Estimates, from a fitted model

Columns: ML-estimated band gap [eV]; ML-estimated formation enthalpy [eV/atom]; ML-estimated thermal conductivity κ [W/(cm K)]; ML-estimated Vickers hardness [GPa]
KTa3(SO6)2: 4.0 -2.39 0.0258 5.4
GaP0.92As0.08 (F-43m): 2.2 -0.51 0.333 8.8
RbPrSe1.9S0.1: 2.8 -1.97 0.0158 1.59
Cu0.97Fe0.03O: 1.5 -0.81 0.058 4.62
Cd0.5Zn0.5S0.8Se0.2: 2.7 -0.87 0.0377 1.64
Rb3H4As7O14: 4.3 -1.42 0.0150 1.58
LuMnTe3Cu: 0.9 -0.81 0.0118 1.88
Ba0.95Sr0.05BiSe3 (P212121): 0.9 -1.14 0.00423 1.21
Sn0.09TePb0.91: 0.22 -0.36 0.0164 0.385
Cu0.65Mn0.35SeO3: 2.7 -1.09 0.0197 4.07
Lu0.94Y0.06TaPb2O6 (Pm-3m): 3.2 -2.54 0.0156 5.5
K0.04Cs0.96TbCdSe3: 2.5 -1.56 0.0079 1.51
VReS4: 0.77 -0.78 0.133 4.14
SnTe1.13Se0.87: 0.57 -0.29 0.0148 1.05
GeTe0.92O0.08: 0.65 -0.25 0.0130 1.25
Sn0.06Te0.12Pb0.88Se0.94: 0.22 -0.47 0.0083 0.52
CsHg4As3: 0.59 -0.13 0.0074 1.07
H7SClO10: 7.5 -0.84 0.0123 0.78
Ga0.9Al0.1V4Se8: 0.17 -0.87 0.0198 4.27
PtGeS: 1.1 -0.69 0.098 10.2
Ba5CaO6: 4.2 -2.92 0.0136 4.26
Rb2PtSe1.5S0.5: 1.7 -1.01 0.0119 1.50
Ba3Ta2ClO9 (P-1): 4.2 -3.08 0.0155 5.5
LuLa3S6: 2.1 -2.42 0.0135 3.06
Si0.95N0.05: 0.8 -0.03 0.201 9.2
Ni0.94Nb0.06O: 3.6 -1.36 0.133 6.7
Rb0.01Cd0.99S: 2.4 -0.78 0.121 1.10
Ba3Dy2As4S16: 2.5 -1.17 0.0093 1.98
CrOSe4: 1.2 -0.53 0.0228 2.44
Bi1.6Sb0.4Te2Se (R-3m): 0.24 -0.20 0.0084 0.92
Sn0.4983Ge0.4983Te: 0.41 -0.24 0.0103 1.00
La3AsS5Cl2: 3.0 -1.99 0.0101 2.13